| Compound | Space group | Case | Method | Remark | Result |
|---|---|---|---|---|---|
| R-3m Bi2Te2Se(0001) on Pa-3 FeS2(100) | - | - | ML-r²SCAN+rVV10 with HSE06 band edges | - | valence band offset (film relative to the substrate) 0.75 eV |
| MgMn2W | I4/mmm | (110) surface | ML-DFT-r2SCAN | - | work function 4.02 eV |
| Sc2TeS2 | Immm | neutral S vacancy, S-rich | ML-DFT-r2SCAN | - | formation energy 4.20 eV |
| W$_6$Tc$_3$Ga$_8$In$_4$ | I4/mmm | (001) surface | ML-DFT-r2SCAN | - | work function 3.84 eV |
| Cs$_2$GeOSeS | C2/m | (13$\bar{2}$) surface | ML-r²SCAN+U | - | γ$_{surf}$ 0.15 J m-2 |
| Hf2Cu on InGaP2(110) | - | - | ML-r²SCAN with HSE06 band edges | this method failed a lab check | n-type Schottky barrier 0.76 eV |
| amorphous ZrO2 on InGaP2 | - | - | ML-r²SCAN with hybrid band edges | a learned potential made the glass; this method failed a lab check | ΔE$_c$ (insulator relative to the semiconductor) 1.41 eV |
| HfZr$_7$Ag$_7$TePd$_{16}$ | Cmce | - | ML-DFT-r2SCAN | - | formation enthalpy -0.60 eV/atom |
| In0.25Al0.5Ga0.25As0.625Sb0.375/CdS0.6875Te0.3125 on InP(001) | - | - | ML-HSE06 + SOC | this method failed a lab check | valence band offset (first layer relative to the second layer) 0.68 eV |
| crystalline OsN/a-Al$_2$O$_3$ stack, interfacial oxygen 4.5 nm⁻² | - | - | ML-DFT-r2SCAN | a learned potential made the glass | unrelaxed work of adhesion 2.37 J m-2 |
| amorphous Ge28As4Se68 | - | - | ML-r²SCAN+rVV10 | a learned potential made the glass | E-modulus 14.3 GPa |
| Y$_6$As$_5$Te | C2/m | - | ML-DFT-HSE06 | - | estimated energy band gap 0.00 eV |
| Ir$_2$Fe$_3$Zn$_5$Al$_{10}$ | C222$_1$ | - | ML-DFT-r2SCAN | - | estimated energy band gap 0.00 eV |
| CuCd2Te2I | P3m1 | - | ML-HSEsol | - | formation enthalpy -0.45 eV/atom |
| AgNi$_8$Co$_6$U$_2$P$_8$ | P6$_3$/mmc | - | ML-DFT-r2SCAN | - | estimated energy band gap 0.00 eV |
| Pd$_{20}$Dy$_{15}$Ca$_6$Ba$_4$ | R$\bar{3}$m | - | ML-DFT-r2SCAN | - | room-temperature resistivity 40.5 micro-ohm cm |
| Ga$_2$GeO$_5$ | C2/c | interstitial H (H$_\text{i}$) | ML-r²SCAN+rVV10 with HSE06 band edges | further charges may be stable | (+/0) level relative to the valence band maximum 4.37 eV |
| Ni$_2$MnCa$_3$Ge$_9$ | C2/m | - | ML-DFT-r2SCAN | - | room-temperature resistivity 72 micro-ohm cm |
| non-crystalline Si–W–O–N (16.2 at.% Si, 13.3 at.% W, 67 at.% O and 3.5 at.% N) | - | - | ML-r²SCAN with HSE06's shift | a learned potential made the glass; this method failed a lab check | estimated Tauc gap 4.11 eV |
| titanium disilicide/diamond(110) interface | - | - | ML-DFT-r2SCAN | - | interface energy E$_{int}$ 3.48 J m-2 |
| Cd$_2$SeS | R$\bar{3}$m | - | ML-G0W0 with spin-orbit coupling | - | estimated energy band gap 0.85 eV |
| Tl2BrF5 | P4/mmm | - | ML-DFT-r2SCAN | - | r2SCAN electronic dielectric constant 3.12 |
| Y$_5$H$_3$S | R$\bar{3}$m | - | ML-r²SCAN+rVV10 | - | B$_0$ 61 GPa |
| Sn$_3$BeCa$_3$K$_2$Po$_8$ | R3 | - | ML-r²SCAN+rVV10 | - | estimated energy band gap 1.10 eV |
| SbSiAsO$_6$ | P312 | - | ML-DFT-HSE06 | - | estimated energy band gap 3.38 eV |
| junction between silicon and gallium arsenide, pseudomorphic on Sn(110) | - | - | ML-HSE06 + SOC | this method failed a lab check | conduction band offset (second layer relative to the first layer) 0.13 eV |
| α-In$_2$Se$_3$ monolayer (octahedral indium down)/molybdenum(100) interface | - | - | ML-r²SCAN+rVV10 | - | rigid work of separation 5.37 J m-2 |
| junction between Hg$_{0.25}$Zn$_{0.4375}$Mg$_{0.3125}$S$_{0.0625}$Se$_{0.5625}$Te$_{0.375}$ and Al$_{0.1875}$Ga$_{0.8125}$As$_{0.625}$P$_{0.375}$, pseudomorphic on InP(001) | - | - | ML-HSE06 + SOC | this method failed a lab check | conduction band offset (second layer relative to the first layer) 0.22 eV |
| Sn$_3$K$_4$O$_8$ | R$\bar{3}$m | (0001) surface | ML-DFT-r2SCAN | - | ionization energy 2.24 eV |
| IrScSi$_3$ | I4mm | (110) surface | ML-RPBE | - | OH adsorption energy (RPBE) -1.14 eV |
| SnZn$_4$Sr$_4$Ba$_4$Ge$_3$ | F$\bar{4}$3m | - | ML-DFT-r2SCAN | - | formation enthalpy -0.52 eV/atom |
| CsYGeBr₆ | P312, No. 149 | (11-20) surface plane, from the bulk band edges | ML-DFT-HSE06 | - | ionization energy 6.89 eV |